Approximate values from a learned model for materials that may not exist (not first-principles results)

Calculations on a-Si0.81Sr0.13Y0.06OxNy (N/(N+O) = 0.25) with ML-r²SCAN (remark: a learned potential made the glass) yield an E_form of -2.50 eV/atom.
Calculations on the platinum monogermanide/AlGaN2(000-1) metal-semiconductor junction with ML-r2SCAN with HSE06 band edges (remark: this method failed a lab check) yield an n-type SBH of 2.16 eV.